Approximate values: calculated results with some random noise added.

The approximate r2SCAN+rVV10 with HSE06 band edges conduction band discontinuity ΔE$_{c}$ (positive if higher in MoTe$_{2}$) for a bilayer with MoTe$_{2}$ on top of WTeS is 0.82 eV.
At the approximate r2SCAN+rVV10 with HSE06 band edges level, the conduction band discontinuity ΔE$_{c}$ (positive if higher in MoSi$_{2}$N$_{4}$) for a bilayer with MoSi$_{2}$N$_{4}$ on top of GeI$_{2}$ is 0.46 eV.
At the approximate r2SCAN+rVV10 with HSE06 band edges level, the conduction band discontinuity ΔE$_{c}$ (positive if higher in MoSTe) for MoSTe on MoSeTe is 0.0 eV.
According to approximate r2SCAN+rVV10 with HSE06 band edges, the conduction band discontinuity ΔE$_{c}$ (positive if higher in MoSeS) for a bilayer with MoSeS on top of PtSTe equals -0.21 eV.
Q: What is the approximate r2SCAN+rVV10 with HSE06 band edges conduction band discontinuity ΔE$_{c}$ (positive if higher in Sb$_{2}$Te$_{3}$) for Sb2Te3 on BiOI? A: about 0.5 eV.
